However they are worded, all statements below give machine-learned estimates of the named method's results, not calculations or measurements. Some random noise has been added.

The short answer is that the estimated r2SCAN+rVV10 interfacial work of separation for the interface between Au(111) and rock salt-type TiN(001) containing 13.4 atoms of F per square nanometre (remark: this method has passed no lab check, and failed one on pairs that react) is about 0.76 J/m2.
Based on estimated r2SCAN+rVV10, the film-substrate work of separation (including relaxation, with the impurity remaining on the surface where it is more stable) for an overlayer of Pt(001) on TeO2(101) (paratellurite structure) with 4.6 atoms/nm² of F at the buried interface (remark: this method failed a lab check: a work of adhesion's change between two substrates) is estimated at 0.90 J/m2.
For one O atom in an interstitial position at the buried interface of Hf-covered Si(110) (remark: an idealized interface), the estimated r2SCAN minimum segregation energy (interface minus semiconductor interior, at the most favourable site) is -2.0 eV.
With exchange and correlation described by estimated r2SCAN, the interfacial work of separation (both surfaces relaxed, impurity retained by the one that binds it more strongly) for the Pd(001)-on-Pd-ended PdCoO2(0001) (delafossite structure) interface carrying Cl at 10.9 atoms per nm² (remark: not checked against measurements) is 1.33 J/m².
Here the work of separation (relaxed, with the impurity staying on whichever surface gives the lower energy) for Nb(110) bonded to rock salt-type LiF(110) with 7.5e14 O atoms per square centimetre in between (remark: this method failed a lab check: a work of adhesion's change between two substrates) is given by estimated r2SCAN+rVV10 as 0.6 J/m2.
When Ag(111) on TiSi2(001) (C49 structure) with 4.9 atoms of F per square nanometre trapped beneath the film (remark: this method has passed no lab check, and failed one on pairs that react) is treated with estimated r2SCAN+rVV10, the film-substrate work of separation (including relaxation, with the impurity remaining on the surface where it is more stable) is 0.90 J/m2.
Checked the estimated HSE06 capture energy (drop in energy on adding one neutral interstitial to the neutral cluster) for a single C interstitial bound to the Sb2V cluster in Si (Fd-3m) and got 3.97 eV.
In this work, the defect binding energy (pair and separate parts all uncharged, positive means bound) for the nearest-neighbour pair of the Bi-on-As substitution and interstitial B in zinc-blende BAs at the estimated HSE06 level is about 0.1 eV.
Going by estimated r2SCAN, the interface segregation energy for the B interstitial at the interface of Sc2Sb on SiGe(001) (remark: an idealized interface) should be about -3.5 eV.
For a vacancy whose nearest neighbours include one Se and two Si in Ge (remark: all defects neutral), the overall binding energy at the estimated HSE06 level of theory is about 2.6 eV.
Estimated HSE06 | a pair of adjacent defects in Ge comprising a single Cr atom replacing Ge and Sr on the Ge sublattice (remark: all defects neutral) | pair binding energy | about 1.9 eV
